Machine-learned estimates follow: all values approximate what the named method would give, and none is a calculation or measurement. Some random noise has been added.

Note on a pair of adjacent defects in SiGe comprising Ca at a site normally held by Ge and Cr at a site normally held by Ge: binding energy (cost of moving the two defects far apart, all species neutral) with ML-estimated HSE06 is about 1.08 eV.
Within the ML-estimated HSE06 approximation, the association energy (energy released on pairing, with all species neutral) for an interstitial Pd atom as a nearest neighbour of substitutional Pt in Si (Fd-3m) takes the value 1.26 eV.
In this work, the segregation energy (minimum dopant energy over interface sites minus its energy within the semiconductor) for N occupying one Si site at the interface between ScGe and Si(110) (remark: an idealized interface) at the ML-estimated r2SCAN level is -3.9 eV.
For O at a site normally held by As immediately neighbouring substitutional Cr on the B site in zinc-blende BAs, the ML-estimated HSE06 pair binding energy (neutral charge states, negative if unbound) is about 1.9 eV.
Based on ML-estimated HSE06, the pair binding energy for a single Zn interstitial as a nearest neighbour of the Zn_Si substitutional defect in β-Si3N4 (remark: all defects neutral) is estimated at 5.4 eV.
ML-estimated HSE06 pair dissociation energy (energy needed to split the neutral pair into isolated neutral defects) for substitutional Fe on the Zn site in the first coordination shell of one Ag atom in an interstitial position in ZnSe: 1.1 eV.
The predicted film-substrate work of separation (including relaxation, with the impurity remaining on the surface where it is more stable) for the Co(0001)/tetragonal zirconia-type HfO2(001) stack with 9.4 N atoms per square nanometre between the layers (remark: not checked against measurements), using ML-estimated r2SCAN, is about 0.72 J/m2.
[ML-estimated HSE06] The complex binding energy (sum of the two neutral formation energies minus that of the neutral pair) for the Al-on-Ge substitution paired with Cd on the Ge sublattice at nearest-neighbour distance in SiGe is 0.2 eV.
The ML-estimated HSE06 pair binding energy (energy of the isolated neutral defects minus that of the neutral pair) for a single S interstitial and Zn at a site normally held by Ge on neighbouring sites in SiGe is 1.2 eV.
